# ML estimates (not first-principles results)

Y(0001) bonded to Ti-terminated Ti5Si3(0001) (Mn5Si3 structure)
functional: ML-r2SCAN+rVV10
remark: this method failed a lab check
work of separation (WoS): 2.69 J/m^2

W(110) bonded to Ta3N5(011) (pseudobrookite structure)
functional: ML-r2SCAN+rVV10
remark: this method failed a lab check
work of separation (WoS): 2.61 J/m^2

Cu(111) bonded to Mo2N(101) (anti-anatase structure)
functional: ML-r2SCAN+rVV10
remark: this method failed a lab check
work of separation (WoS): 2.90 J/m^2

Pb(001) bonded to YF3(111) (β-YF3 structure)
functional: ML-r2SCAN+rVV10
remark: this method failed a lab check
work of separation (WoS): 0.30 J/m^2